Estimates, from a fitted model

ML-estimated band gap energy [eV]:
SrSn0.91Fe0.09O3, 3.57
BaBiO2Br, 3.48
EuAl2S4, 2.98
AgHg0.96Cd0.04SbS3, 1.78
K2SrGeS4, 3.76
AlGa2.76In0.24N4, 3.59
Fd-3m Y2Ni2O7, 0.92
HfCu0.04Ag1.96S3, 1.65
Rb6TeO6, 2.89
Yb0.2In0.8AsS4, 2.32
Hf2ZrN4, 1.52
SmRe3H6O15, 3.64
Eu0.952Ca0.048S, 1.72
In0.62Ni0.38TaO4, 3.63
Ba2SnTe4, 0.96
Sr0.99Dy0.01TiO3, 3.22